# Estimates from a network trained on simulations for possibly hypothetical materials (not calculations)

We ran ML-r2SCAN on the Cd2SeTe(001)/AuSn interface and found that its energy per unit interface area is 0.5 J/m².
When AgBa8O2 (C2/c, #15) is calculated with ML-r2SCAN, the bulk modulus K is 10 GPa.
We ran ML-HSE06 on non-crystalline Te0.64As0.15Si0.11Ga0.1 (remark: a learned potential made the glass) and found that its predicted band gap Eg excluding band-tail states is 1.5 eV.
When Fe at the Y position in Y2Sr2O5 (C2/m, #12) is calculated with ML-r2SCAN with HSE06 band edges (remark: further charges may be stable), the acceptor ionization energy (0/-1) is 3.2 eV.
We ran ML-r2SCAN+rVV10 with HSE06 band edges on the Nb2O5(110)–TiAl(101) interface and found that its n-type Schottky barrier is 0.3 eV.
We ran ML-r2SCAN, quasi-harmonic to first order on YNb2Ga (Pmma) and found that its αV/3 at room temperature (r2SCAN) is 10 ppm/K.
When BaSiPt10 (Pmmm, #47) is calculated with ML-r2SCAN, the formation energy from the elements is -0.4 eV/atom.
When ordered SrIn0.75Al0.25 (Pmm2, #25) is calculated with ML-r2SCAN, the formation energy from the elements is -0.5 eV/atom.
When a (112)-oriented Hf3Ba8Sb4O24 surface (I4/mmm, #139) (from the bulk band edges) is calculated with ML-HSE06, the valence band maximum below the vacuum level is 5.8 eV.
We ran an ML model of the study of adsorption in HSE06+D4 (starting from r2SCAN's structures) on a (50-51)-oriented SnGa5Sr5 surface (P-6m2, #187) and found that its CO adsorption energy (HSE06+D4) is -1.0 eV.
When IrReTb (Imma, #74) is calculated with ML-r2SCAN, quasi-harmonic to first order, the αV/3 at room temperature (r2SCAN) is 7 ppm/K.
We ran ML-r2SCAN on ZnY (Cmcm, #63) and found that its unscreened plasma frequency is 3.8 eV.
When Sm3CO2 (Pm-3m) is calculated with ML-r2SCAN, the electron-phonon resistivity at 300 K is 22 μΩ-cm.
We ran ML-r2SCAN on a-W0.52Zr0.34La0.14 (remark: a learned potential made the glass) and found that its energy of formation is 0.3 eV/atom.
We ran ML-r2SCAN on the neutral Mo vacancy in Zn7Mo9Sb8 (Fm-3m, #225) (Mo-rich) and found that its E_f is 0.8 eV.
When a (0001)-oriented PtLi2S3 surface (P-31m, #162) is calculated with ML-r2SCAN, the surface energy is 0.4 J/m².
We ran ML-r2SCAN+rVV10 with HSE06 band edges on the LaAlO3(10−10)–Sb(0001) interface and found that its n-type Schottky barrier is 2.2 eV.
We ran an ML model of a learned potential on non-crystalline Te0.7Al0.2Mg0.1O1.8 and found that its density is 4.3 g/cm³.
We ran ML-r2SCAN on the (112) surface of Na3LiMo6Se8 (P-1) and found that its surface energy is 0.4 J/m².
When WB on AlGaN2(0001) is calculated with ML-r2SCAN with HSE06 band edges (remark: this method failed a lab check), the n-type Schottky barrier is 2.3 eV.
When HfTi2Mn3Pr2O9N2 (P312) is calculated with ML-r2SCAN (remark: 4f levels left out), the predicted E_gap is 1.3 eV.
When Pd2RhCa3 (C2/m, #12) is calculated with ML-r2SCAN, the unscreened plasma frequency is 3.2 eV.
We ran ML-r2SCAN on Ga3Na5F14 (P2_1/c, #14) and found that its electron band mass is 0.6 mₑ.
When the neutral La vacancy in La3Si6N11 (P4bm, #100) (La-rich) is calculated with ML-r2SCAN, the E_f is 9.8 eV.
We ran an ML model of the study of adsorption in HSE06+D4 (starting from r2SCAN's structures) on a (011)-oriented YTi4N5 surface (Immm, #71) and found that its adsorption energy ΔE_H calculated with HSE06+D4 is -0.6 eV.
When amorphous 30B2O3–48SiO2–18.7HfO2–3.3Y2O3 (mol%) is calculated with ML-r2SCAN+rVV10 (remark: a learned potential made the glass), the energy of formation is -2.9 eV/atom.
We ran ML-r2SCAN on La4CuGa12 (Im-3m) and found that its unscreened plasma frequency is 4.1 eV.
We ran ML-r2SCAN on the (210) surface of FeSi64 (P-43m) and found that its r²SCAN ΔE_ads(H) is -0.8 eV.
When Pt9AuSn2 (P4/mmm) is calculated with ML-r2SCAN, the formation energy from the elements is -0.2 eV/atom.
When RhGa15Y16O48 (P-1, #2) is calculated with ML-r2SCAN0, the formation energy from the elements is -3.0 eV/atom.
When a (010)-oriented Ta24Na5Se49 surface (Cm, #8) is calculated with ML-r2SCAN+rVV10, the surface energy is 0.5 J/m².
When the (100) surface of Ti3SnO8 (P-421m) is calculated with ML-r2SCAN, the valence band maximum below the vacuum level is 7.9 eV.